{"formula": "HfO2-Ta2O5-La2O3 glass (molar ratio 89.5:7.2:3.3)", "xc": "ML-r2SCAN+rVV10", "remark": "a learned potential made the glass", "density [g/cm³]": 9.13}
{"formula": "W69Te20B11 glass", "xc": "ML-r²SCAN", "remark": "a learned potential made the glass", "density [g/cm³]": 14.46}
{"formula": "ZnO-GeO2-SnO2 glass (molar ratio 67:22:11)", "xc": "ML-r2SCAN+rVV10", "remark": "a learned potential made the glass", "density [g/cm³]": 5.44}
{"formula": "SiO2-TiO2-ZnO glass (molar ratio 44:44:12)", "xc": "ML-r2SCAN+rVV10", "remark": "a learned potential made the glass", "density [g/cm³]": 3.15}
{"formula": "B35Cu34Zr31 glass", "xc": "ML-r²SCAN", "remark": "a learned potential made the glass", "density [g/cm³]": 6.82}
{"formula": "Ta87B7P6 glass", "xc": "ML-r²SCAN", "remark": "a learned potential made the glass", "density [g/cm³]": 15.41}
{"formula": "Fe47Mn19P18Si16 glass", "xc": "ML-r²SCAN", "remark": "a learned potential made the glass", "density [g/cm³]": 6.45}
{"formula": "amorphous Hf61Ti24Y15 oxide", "xc": "ML-r2SCAN+rVV10", "remark": "a learned potential made the glass", "density [g/cm³]": 7.66}